ML-r²SCAN gives lithium magnesium orthosilicate (Li2MgSiO4) (space group P21/c, monoclinic) (T = 300 K) a heat capacity weighted anharmonic linewidth percent of frequency of 1.36.
ML-r²SCAN predicts that Mg3Ga2SbPd14 (space group P21, monoclinic) has a states at Fermi level of 0.356 per eV per atom.
ML-r2SCAN+U predicts that lutetium copper oxide (LuCuO3) (space group P-3c1, trigonal) has a volume of 11.1 Å³ per atom.
ML-r2SCAN+rVV10 gives indium boride (In5B18) (space group P3m1, trigonal) a density of 4.69 g/cm³.